1. K6AgF12 (R-3, No. 148): ML-r2SCAN highest infrared-active longitudinal optical mode frequency 527 1/cm
2. Sr6ZrO8 (Fm-3m, No. 225): ML-r2SCAN highest infrared-active longitudinal optical mode frequency 538 1/cm
3. C10H16Li4N2O10 (P-1, No. 2): ML-r2SCAN+rVV10 and r2SCAN highest infrared-active longitudinal optical mode frequency 3486 1/cm
4. IrS2 (Pnma, No. 62): ML-r2SCAN highest infrared-active longitudinal optical mode frequency 446 1/cm